Estimated by a model fitted to DFT

Ti2InN(0001) (P6_3/mmc) on a Rb2Te(111) (Fm-3m) substrate by ML-estimated r2SCAN+rVV10 (remark: this method failed a lab check: work of separation) -> work of separation 0.99 J/m²
Nb3B2(110) (P4/mbm) on a NaI(110) (Fm-3m) substrate by ML-estimated r2SCAN+rVV10 (remark: this method failed a lab check: work of separation) -> work of separation 0.88 J/m²
Fd-3m ScNi2(111) on P6/mmm ScB2(10-11) by ML-estimated r2SCAN+rVV10 -> work of separation 3.77 J/m²
Fm-3m LuN(100) on Cmce Bi2TeO6(010) by ML-estimated r2SCAN+rVV10 -> work of separation 2.03 J/m²
F-43m GaAs(111)A on R-3m La2GeI2(0001) by ML-estimated r2SCAN+rVV10 -> work of separation 0.24 J/m²
NiSi2(111) (Fm-3m) on a BaSrTi2O6(100) (I4mm) [perovskite (110)] substrate by ML-estimated r2SCAN+rVV10 (remark: this method failed a lab check: work of separation) -> work of separation 1.34 J/m²
PdGa(100) (P2_13) on a MoB(001) (I4_1/amd) substrate by ML-estimated r2SCAN+rVV10 -> work of separation 3 J/m²
Mo(110) on Ta-terminated Ta2N(10−11) by ML-estimated r2SCAN+rVV10 (remark: this method has passed no lab check, and failed one on pairs that react) -> work of separation 4.8 J/m²
Fe4N(100) (Pm-3m) on a LaCu2(0001) (P6/mmm) substrate by ML-estimated r2SCAN+rVV10 -> work of separation 3.51 J/m²
K3AuO(110) (Pm-3m) on a ScF3(110) (Pm-3m) substrate by ML-estimated r2SCAN+rVV10 -> work of separation 0.5 J/m²
Sc(0001) on Hf-terminated SrHfO3(010) by ML-estimated r2SCAN+rVV10 (remark: this method failed a lab check: a work of adhesion's change between two substrates) -> work of separation 1.81 J/m²
Pd(100) (Fm-3m) on a Nb5B6(010) (Cmmm) substrate by ML-estimated r2SCAN+rVV10 -> work of separation 4.97 J/m²
TaB2(10-11) (P6/mmm) on a Te2SO7(110) (Pmn2_1) substrate by ML-estimated r2SCAN+rVV10 (remark: this method failed a lab check: work of separation) -> work of separation 1.29 J/m²
NiSi2(111) (Fm-3m) on a HfB2(0001) (P6/mmm) substrate by ML-estimated r2SCAN+rVV10 -> work of separation 4.22 J/m²
Co(0001) on Pd2Si(11−21) by ML-estimated r2SCAN+rVV10 (remark: this method has passed no lab check, and failed one on pairs that react) -> work of separation 3.41 J/m²
Bi(0001) (R-3m) on a Mo(110) (Im-3m) substrate by ML-estimated r2SCAN+rVV10 -> work of separation 1.52 J/m²
V3Sn(100) (Pm-3n) on a Ta(100) (Im-3m) substrate by ML-estimated r2SCAN+rVV10 -> work of separation 4.29 J/m²
Im-3m Na(100) on Fm-3m SrS(100) by ML-estimated r2SCAN+rVV10 (remark: this method failed a lab check: work of separation) -> work of separation 0.45 J/m²
Nb2O5(001) (C2/c) on a PbBr2(101) (Pnma) substrate by ML-estimated r2SCAN+rVV10 -> work of separation 0.43 J/m²
Pm-3m SrMnO3(110) on Cc Ga2Se3(010) by ML-estimated r2SCAN+rVV10 -> work of separation 1 J/m²
K(110) on Ta-ended Ta2N(0001) (ε-Fe2N structure) by ML-estimated r2SCAN+rVV10 (remark: this method has passed no lab check, and failed one on pairs that react) -> work of separation 1.17 J/m²
CuAl(001) (C2/m) on a CoGa3(001) (P4_2/mnm) substrate by ML-estimated r2SCAN+rVV10 -> work of separation 2.62 J/m²
P6/mmm NbB2(10-11) on P212121 BaSiO3(001) by ML-estimated r2SCAN+rVV10 (remark: this method failed a lab check: work of separation) -> work of separation 0.88 J/m²
Pm-3m NbRh3(100) on I-42m Cu2CdSiTe4(001) by ML-estimated r2SCAN+rVV10 (remark: this method failed a lab check: work of separation) -> work of separation 2.47 J/m²
NiSi(011) (Pnma) on a LaZn(110) (Pm-3m) substrate by ML-estimated r2SCAN+rVV10 -> work of separation 3.1 J/m²
VB(010) (Cmcm) on a Pd3Sn(100) (Pm-3m) substrate by ML-estimated r2SCAN+rVV10 -> work of separation 4.34 J/m²
Ag(111) on ZrC(110) by ML-estimated r2SCAN+rVV10 (remark: this method has passed no lab check, and failed one on pairs that react) -> work of separation 2.59 J/m²
YCu5(10-10) (P6/mmm) on a Pr2O2S(01-11) (P-3m1) substrate by ML-estimated r2SCAN+rVV10 (remark: this method failed a lab check: work of separation) -> work of separation 1.22 J/m²
P63mc MoN(10-10) on F-43m AlAs(100) by ML-estimated r2SCAN+rVV10 (remark: this method failed a lab check: work of separation) -> work of separation 2.23 J/m²
NbRh3(110) (Pm-3m) on a Ru7B3(11-20) (P6_3mc) substrate by ML-estimated r2SCAN+rVV10 -> work of separation 5.08 J/m²
BaMoO4(101) (I4_1/a) on a PtF4(110) (Fdd2) substrate by ML-estimated r2SCAN+rVV10 -> work of separation 0.7 J/m²
I4/mcm Ta5Si3(110) on I41/a HfGeO4(001) by ML-estimated r2SCAN+rVV10 (remark: this method failed a lab check: work of separation) -> work of separation 2.47 J/m²